Formula, Space group, Theory, Average sound velocity [km s⁻¹]
Hf₂Cu₂AlPdAs₂, "P4̄m2, #115", ML-r2SCAN meta-GGA, 2.4
YRu4Sb3, P4/mmm, ML-r2SCAN meta-GGA, 3.0
Ba₆In₇O₁₆F, "I4̄2d, #122", ML-r2SCAN meta-GGA, 2.7
ScTeS, Cmcm, ML-r2SCAN+rVV10, 2.6
Ti2Cr2Ir2GaAl, C222, ML-r2SCAN meta-GGA, 3.5
Y₃Al₂V₂Co₃NiSn₂, "P1, #1", ML-r2SCAN meta-GGA, 3.3
MgHf5Co6, Immm, ML-r2SCAN meta-GGA, 3.0
IrTi₂F₅, "P2₁, #4", ML-r2SCAN+U+rVV10, 2.3
Ba₄MnAs₄, "I4mm, #107", ML-r2SCAN+rVV10, 2.1
YFe₂Co₅B₂, "Cmmm, #65", ML-r2SCAN meta-GGA, 4.0
Nb₄PTe₈, "R3m, #160", ML-r2SCAN meta-GGA, 2.1
EuGd₂Se₄, "I4̄2d, #122", ML-r2SCAN meta-GGA, 2.4
PtAlNiIn, Pmn21, ML-r2SCAN meta-GGA, 2.3
CaFe₃O(VO₄)₃, "P2₁/m, #11", ML-r2SCAN+U, 3.9
Mg₅ZrAg₄, "P4/mmm, #123", ML-r2SCAN meta-GGA, 2.7
Li₃MgZn, "Cmcm, #63", ML-r2SCAN meta-GGA, 3.1